ML-r2SCAN with HSE06's shift predicts that non-crystalline Zr0.58La0.42OxNy (N/(N+O) = 0.34) (remark: a learned potential made the glass; this method failed a lab check) has an estimated E_g (Tauc) of 3.27 eV.

ML-r2SCAN with HSE06's shift gives non-crystalline Sn0.63In0.23Ga0.14O1.815 (remark: a learned potential made the glass; this method failed a lab check) an estimated E_g (Tauc) of 2.24 eV.

ML-r2SCAN with HSE06's shift gives non-crystalline Bi20Sb15Se56Te9 (remark: a learned potential made the glass; this method failed a lab check) an estimated E_g (Tauc) of 1.21 eV.

ML-r2SCAN with HSE06's shift gives non-crystalline SiO2-PbO (49 mol% PbO, balance SiO2) (remark: a learned potential made the glass; this method failed a lab check) an estimated E_g (Tauc) of 3.94 eV.

ML-r2SCAN with HSE06's shift predicts that amorphous Ge71N15Ca14 oxide (remark: a learned potential made the glass; this method failed a lab check) has an estimated E_g (Tauc) of 4.52 eV.

ML-r2SCAN with HSE06's shift predicts that non-crystalline Bi2O3-P2O5 (43 mol% P2O5, balance Bi2O3) (remark: a learned potential made the glass; this method failed a lab check) has an estimated E_g (Tauc) of 4.19 eV.

ML-r2SCAN with HSE06's shift gives non-crystalline Ge0.65Li0.35OxNy (N/(N+O) = 0.48) (remark: a learned potential made the glass; this method failed a lab check) an estimated E_g (Tauc) of 3.61 eV.

ML-r2SCAN with HSE06's shift gives amorphous Al55Pt38Ge7 oxide (remark: a learned potential made the glass; this method failed a lab check) an estimated E_g (Tauc) of 4.16 eV.

ML-r2SCAN with HSE06's shift gives non-crystalline Al0.63Hf0.2Mg0.11Si0.06OxNy (N/(N+O) = 0.09) (remark: a learned potential made the glass; this method failed a lab check) an estimated E_g (Tauc) of 5.16 eV.

ML-r2SCAN with HSE06's shift predicts that non-crystalline TiO2-Al2O3-ZrO2 (25 mol% Al2O3 and 22.5 mol% ZrO2, balance TiO2) (remark: a learned potential made the glass; this method failed a lab check) has an estimated E_g (Tauc) of 4.26 eV.

ML-r2SCAN with HSE06's shift gives non-crystalline B2O3-SrO (47.1 mol% B2O3, balance SrO) (remark: a learned potential made the glass; this method failed a lab check) an estimated E_g (Tauc) of 6.42 eV.

ML-r2SCAN with HSE06's shift predicts that non-crystalline Ge32Se65Te3 (remark: a learned potential made the glass; this method failed a lab check) has an estimated E_g (Tauc) of 1.54 eV.

ML-r2SCAN with HSE06's shift predicts that non-crystalline Ag12Ge9In14Te65 (remark: a learned potential made the glass; this method failed a lab check) has an estimated E_g (Tauc) of 0.47 eV.

ML-r2SCAN with HSE06's shift gives non-crystalline Y2O3-ZrO2-HfO2-SiO2 (30.3 mol% ZrO2, 23.4 mol% HfO2 and 8.3 mol% SiO2, balance Y2O3) (remark: a learned potential made the glass; this method failed a lab check) an estimated E_g (Tauc) of 5.39 eV.

ML-r2SCAN with HSE06's shift gives amorphous W48Ta41Ti11 oxide (remark: a learned potential made the glass; this method failed a lab check) an estimated E_g (Tauc) of 4.09 eV.

ML-r2SCAN with HSE06's shift gives amorphous Al64Ta36 (remark: a learned potential made the glass; this method failed a lab check) an estimated E_g (Tauc) of 2.72 eV.